These calculated values have been blurred a little, so none is exact

* BAs in F-43m, migration of interstitial calcium, zinc-blende, charge +2: approximate r2SCAN rate-limiting migration barrier (in all three dimensions) 2.61 eV
* Al2O3 in R-3c, Ge migration by the interstitial mechanism, corundum, charge 0: approximate r2SCAN migration energy (within the (0 0 1) plane) 2.23 eV